Estimated by a model fitted to DFT

Formula & Theory & Remark & Work of separation [J/m2] \\
\hline
cubic Fe(110)/perovskite PrScO3(100) junction & ML-predicted r²SCAN+rVV10 & this method failed a lab check: work of separation & 1.9 \\
Pnma SnS(100) on F-43m CuBr(110) & ML-predicted r²SCAN+rVV10 & - & 0.3 \\
orthorhombic PdGe(101)/hexagonal Zn(0001) junction & ML-predicted r²SCAN+rVV10 & - & 1.8 \\
P4/nmm BaZrN2(001) on F-43m LiAlSi(100) & ML-predicted r²SCAN+rVV10 & - & 2.1 \\
tetragonal TiAl(110)/orthorhombic YSi(111) junction & ML-predicted r²SCAN+rVV10 & - & 2.3 \\
Pd(001)/MgCO3(10−14) & ML-predicted r²SCAN+rVV10 & this method failed a lab check: a work of adhesion's change between two substrates & 0.7 \\
kesterite Cu2ZnGeTe4(001)/tetragonal CaHCl(001) junction & ML-predicted r²SCAN+rVV10 & - & 0.2 \\
Pm-3m NbO(100) on I4/mcm Zr2Si(101) & ML-predicted r²SCAN+rVV10 & - & 3.1 \\
Fm-3m Al(100) on Pmmn RuB2(100) & ML-predicted r²SCAN+rVV10 & - & 2.9 \\
cubic TaIr3(100)/cubic HfW2(100) junction & ML-predicted r²SCAN+rVV10 & - & 6.3 \\
Rh(111)/B-terminated YB2(0001) & ML-predicted r²SCAN+rVV10 & this method has passed no lab check, and failed one on pairs that react & 5.9 \\
Fm-3m SnTe(111) on R-3m CsICl2(12-32) & ML-predicted r²SCAN+rVV10 & - & 0.2 \\